Estimates, from a fitted model

For each compound: ML-estimated ΔH_f [eV per atom]; ML-estimated volume per atom [Å³]; ML-estimated polycrystalline shear modulus [GPa]; ML-estimated volume modulus [GPa]
TeMo3S7Br6 = -0.54, 27, 8.2, 15.1
K5Al3F14 = -3.60, 14.7, 18.5, 31.8
MgZnSeO5 = -1.74, 12.7, 34.6, 69
Hg3Bi2(SBr4)2 = -0.63, 30, 9.0, 20.3
potassium tetrabromoaluminate = -1.67, 35, 5.0, 10.1
Al4Br6CO = -1.35, 28, 8.7, 15.1
SrNi2 = -0.09, 17.1, 31.8, 83
Pd(ScF4)F = -3.02, 14.8, 25.1, 36.7
Ba4Eu2Mn4O13 = -2.80, 13.9, 62, 118
RbTlBr4 = -1.08, 37, 4.74, 11.2
CsAgGeO3 = -1.52, 19.4, 15.1, 40.9
SrSe2 = -1.54, 28, 23.3, 47.0
TlSbAs3Se4F7 = -1.32, 22, 9.0, 18.0
Eu3Pb = -0.57, 37, 15.4, 22.7
Fe2S3O8 = -1.42, 13.4, 23.0, 39.6
Na3GaH6 = -0.18, 12.7, 13.0, 19.1
Co2Au (P63/mmc, hexagonal) = 0.09, 13.1, 57, 174
YbBi3Te3Cl6 = -1.09, 30, 11.2, 27.8
Ni3Rh = -0.02, 11.7, 84, 201
cesium selenide = -1.32, 44, 5.8, 13.8
KPdNO = -0.60, 17.9, 20.8, 40.1
Rh3S (Pmmn, orthorhombic) = -0.22, 14.1, 66, 196
Sr3GeI2 = -1.41, 38, 15.2, 24.5
MgIr4 = -0.18, 14.9, 108, 260